Estimates, from a fitted model

For each compound: ML-estimated highest optical mode frequency [cm-1]; ML-estimated enthalpy of formation [eV/atom]; ML-estimated linear expansion coefficient [10⁻⁶ K⁻¹]; ML-estimated Debye characteristic temperature [K]; ML-estimated bulk modulus K [GPa]
LuAsF8 is 810 -3.00 17.2 243 26
BiOCl0.72I0.28 is 520 -1.25 20.1 179 47
Ba5CdO6 is 390 -2.61 15.4 279 79
HoSbO4 is 770 -2.70 7.0 425 170
CuPt2Sr2O7 is 680 -1.64 9.8 323 120
Ba0.9Ca0.1O is 310 -2.90 16.0 295 77
LiTeCAs is 1300 0.05 17.2 169 22
Ga4Ho5 is 210 -0.66 13.2 251 70
Cs2LiAlGe6N6 is 840 -0.35 13.5 332 61
RhK is 280 0.22 28.6 159 25
HoNb0.92Ta0.08O4 is 820 -3.47 8.4 432 180
CaH4Pb2Cl2O4 is 2500 -1.50 19.5 227 35
RbTe3 is 160 -0.48 30.2 139 16
S2Cl3F23 is 1000 -1.24 37.5 180 10
Cr4.23Mg0.994In0.003O1.771 (Fd-3m, No. 227) is 500 -1.01 10.6 522 170
GaSCl7 is 520 -0.76 29.8 158 8
Nb5P4 is 420 -0.92 8.1 462 170
Co19La5As12 is 280 -0.56 13.5 350 130
SnTiTe3 is 250 -0.57 15.4 171 29
MnAg2SiS4 is 520 -0.66 7.4 235 63
ErGa3B4O12 is 1400 -2.71 6.6 592 180
potassium magnesium chloride is 330 -2.29 29.1 293 29
Fe2Sc2Te5 is 250 -0.81 14.7 202 38
EuSn is 130 -0.81 17.9 196 39
ZnZr3Pr2O10 is 750 -3.54 9.3 468 160
Nb0.9Ta0.1Fe1.392Te3 is 270 -0.36 16.5 191 38
Ca0.97Eu0.03Ga6 is 260 -0.27 17.4 277 59
Ti0.3V0.7C0.98 (Fm-3m, No. 225) is 710 -0.67 8.1 936 270
LiTlSbF7 is 650 -2.49 28.8 207 23
Rb2LiInCl6 is 320 -1.95 34.3 208 22